{"compound": "C₅H₅Br₃ZnNi", "space_group": "P2₁/c, #14", "method": "ML-DFT-HSE06", "predicted band gap with SOC [eV]": 3.8}